Within ML-r²SCAN, Hf<sub>2</sub>PdIn [No. 99] is found to have a speed of sound (transverse waves) of 2.1 km/s.
Within ML-r2SCAN+U, C<sub>3</sub>Se<sub>2</sub>O<sub>10</sub> [No. 87] is found to have a speed of sound (transverse waves) of 1.9 km/s.
Within ML-r²SCAN, NdCoSi [No. 129] is found to have a speed of sound (transverse waves) of 2.6 km/s.
Within ML-r²SCAN, Sr<sub>2</sub>Ni<sub>4</sub>AlP<sub>3</sub> [No. 115] is found to have a speed of sound (transverse waves) of 3.3 km/s.
Within ML-r²SCAN, BaLaCuS<sub>3</sub> [No. 62] is found to have a speed of sound (transverse waves) of 2.5 km/s.
Within ML-r²SCAN, La<sub>3</sub>PdPtIn<sub>3</sub> [No. 174] is found to have a speed of sound (transverse waves) of 1.8 km/s.
Within ML-r²SCAN, La6N3TeS2 [C2/m] is found to have a speed of sound (transverse waves) of 2.8 km/s.
Within ML-r²SCAN, Sc<sub>2</sub>MnGa [No. 38] is found to have a speed of sound (transverse waves) of 3.0 km/s.
Zr<sub>4</sub>ScTi [No. 124] was studied in ML-r²SCAN, where its speed of sound (transverse waves) equals 2.5 km/s.
Within ML-r2SCAN+U, Co3GeF10 [P21/c] is found to have a speed of sound (transverse waves) of 2.7 km/s.
Within ML-r²SCAN, TiCrB<sub>4</sub> [No. 71] is found to have a speed of sound (transverse waves) of 6.6 km/s.
Within ML-r²SCAN, Ta<sub>6</sub>Nb<sub>5</sub>Pt [No. 71] is found to have a speed of sound (transverse waves) of 2.1 km/s.